At the ML-DFT-r2SCAN level, hexagonal Sr3La3MgAl3Ge5 [P-62m, no. 189] shows a shear modulus of 38.7 GPa.
According to ML-DFT-r2SCAN, triclinic La2Nb3Se2O13F3 [P-1, no. 2] has an electronic permittivity of 3.95.
According to ML-DFT-r2SCAN, a (101)-oriented monoclinic CaY2Si2S8 surface [Cc, no. 9] has an ionization energy of 6.04 eV.
According to ML-DFT-r2SCAN, Co4Sn5 [P21/m] has a plasma frequency of 2.62 eV.
At the ML-r²SCAN+rVV10 level, AlN(0001)A [P63mc] covered by C(0001) [P63/mmc] (remark: this method failed a lab check) shows a work of separation of 0.48 J/m².
According to ML-r²SCAN with HSE06 band edges, the Li_Ba defect in cubic barium telluride [F-43m, no. 216] (at the chemical potential limit most favorable to the defect) (remark: further charges may be stable) has a formation energy with Fermi level in mid gap of 0.73 eV.
At the ML-DFT-r2SCAN level, orthorhombic Li3P3Ta2Te8 [F222, no. 22] (temperature: 300) shows a mean lattice thermal conductivity with one isotope of each element at 300 K by the Boltzmann equation in r2SCAN of 0.83 W/(m K).
At the ML-DFT-r2SCAN level, La7Sc3Pt27Rh [P4/mmm] shows a plasma frequency of 3.17 eV.
According to ML-DFT-r2SCAN, a (10-17)-oriented rhombohedral diiron carbide surface [R-3m, no. 166] has a work function of 4.44 eV.
At the ML-r²SCAN+U level, a (012)-oriented orthorhombic HSrRhF6 surface [P212121, no. 19] shows a surface energy of 0.52 J/m2.
According to ML-DFT-r2SCAN, dilute-limit Al incorporation in hexagonal titanium [P63/mmc, no. 194] has a heat of solution from its element of -1.01 eV.
At the ML-DD-RSH-CAM with spin-orbit coupling level, monoclinic CaSrYTaO6 [P21, no. 4] shows an estimated band gap of 7.25 eV.
At the ML-r²SCAN+rVV10 level, triclinic ThSi6P10Os2Pd2 [P-1, no. 2] shows a hole mass of 0.77 m_e.
According to ML-DFT-HSE06, the K_Ba defect in monoclinic BaBiCuTe3 [P21/m, no. 11] (remark: further charges may be stable) has a transition level above valence band (0/-1) of 0.02 eV.
According to ML-r²SCAN+rVV10 with HSE06 band edges, a film of Bi(0001) on BaO-ended BaZrO3(001) has an electron barrier of 2.84 eV.
According to ML-DFT-r2SCAN, monoclinic V4Nb2Ga3 [C2/m, no. 12] has an estimated band gap of 0.00 eV.
According to ML-r²SCAN+rVV10, monoclinic BaLaAgS3 [C2/m, no. 12] has a hole mass of 0.88 m_e.
At the ML-r²SCAN+rVV10 level, I4/mmm Bi2O2Se(112) on Pm-3m Cs3OI(100) (remark: this method failed a lab check) shows a work of separation of 1.03 J/m².
At the ML-r²SCAN+rVV10 level, amorphous Zn62Ag35Zr3 oxide (remark: a learned potential made the glass) shows a density of 6.34 g/cm³.
At the ML model of a dielectric-dependent hybrid + spin-orbit coupling level, the BiGaO3/Ba0.5Sr0.5Zr0.25Hf0.75O3 heterojunction, (001) orientation, at the in-plane lattice constant of LaAl0.75Ga0.25O3 (remark: this method failed a lab check) shows a hole barrier from the first layer into the second of 1.31 eV.
At the ML model of a dielectric-dependent hybrid + spin-orbit coupling level, Ca0.5Pb0.5TiO3/LaScO3 on LaAl0.75Y0.25O3(001) (remark: this method failed a lab check) shows a hole barrier from the first layer into the second of 1.31 eV.
According to ML-DFT-r2SCAN, the WIr–a-HfO2 interface, interfacial oxygen 2 nm⁻² (remark: a learned potential made the glass) has a unrelaxed work of separation of 2.96 J/m².
According to ML-r²SCAN with HSE06 band edges, the Al_i defect in monoclinic LiAlGe5 [C2, no. 5] (remark: further charges may be stable) has a transition level above valence band (+1/0) of 0.87 eV.
At the ML-DFT-r2SCAN level, a Sc3CoC4 contact on Si(100), with interfacial La shows an interface energy of 0.11 J/m².
According to ML-DFT-HSE06, non-crystalline SiO2/TiO2/La2O3-doped Al2O3 (7.4 mol% SiO2, 7.4 mol% TiO2 and 5.6 mol% La2O3) (remark: a learned potential made the glass) has an estimated gap with tail states of 4.76 eV.
At the ML-HSE06 + spin-orbit coupling level, the HgZnSe (56.25% Hg)/InP heterojunction, (110) orientation, at the in-plane lattice constant of InP (remark: this method failed a lab check) shows an electron barrier from the first layer into the second of 0.65 eV.
According to ML-DFT-r2SCAN, Sr in Ag at 450 K has a free energy of segregation to grain boundaries of -0.97 eV.
According to ML-r²SCAN+rVV10, monoclinic Zn3Sb2P4 [Pc, no. 7] has an estimated band gap of 0.39 eV.
According to ML-RPBE, a (010)-oriented orthorhombic Na2PtCuY2 surface [Cccm, no. 66] has an adsorption energy of CO by RPBE of -0.59 eV.
According to ML-HSE06 + spin-orbit coupling, In0.25Ga0.75As0.4375P0.5625/GaAs on GaAs(001) (remark: this method failed a lab check) has an electron barrier from the first layer into the second of -0.08 eV.
At the ML-DFT-r2SCAN level, hexagonal Na5LuW4O16 [P63/m, no. 176] shows an electronic permittivity of 2.95.
According to ML-r²SCAN+rVV10, dilute-limit Rh incorporation in orthorhombic phosphorus [Cmce, no. 64] has a heat of solution from its element of 0.17 eV.